{"formula": "NbIr₃ on BeTe (110)", "xc": "ML-r²SCAN", "interfacial energy [J m⁻²]": 1.50}
{"formula": "InP3 on GaP(001)", "xc": "ML-r²SCAN", "interfacial energy [J m⁻²]": 0.85}
{"formula": "Nb₃Ir on ZnO (0001)", "xc": "ML-r²SCAN", "interfacial energy [J m⁻²]": -1.14}
{"formula": "Mo on ZnO (101̄0)", "xc": "ML-r²SCAN", "interfacial energy [J m⁻²]": 1.42}